{"compound": "RbNbO₃ (rubidium niobate)", "space_group": "Amm2, orthorhombic", "method": "ML-r2SCAN meta-GGA", "shear elastic modulus [GPa]": 54}
{"compound": "Bi₂SSe₂", "space_group": "R3m, rhombohedral", "method": "ML-r2SCAN+rVV10", "shear elastic modulus [GPa]": 20.1}
{"compound": "GaLa₂O₆Y", "space_group": "P1, triclinic", "method": "ML-r2SCAN+rVV10", "shear elastic modulus [GPa]": 60}
{"compound": "PSe₄Th₅", "space_group": "I4/mmm, tetragonal", "method": "ML-r2SCAN meta-GGA", "shear elastic modulus [GPa]": 35.3}